compound; symmetry; method; mean electron effective mass [electron masses]
rhombohedral MgCaTi2S6 (magnesium calcium titanium sulfide); R3, #146; ML-DFT-r2SCAN; 2.35